Compound	Space group	Theory	Efficiency of an ideal solar cell 0.5 μm thick by direct absorption [%]
Ca7Co5O12	P3m1	ML-r2SCAN+U shifted to the HSE06 gap	0.6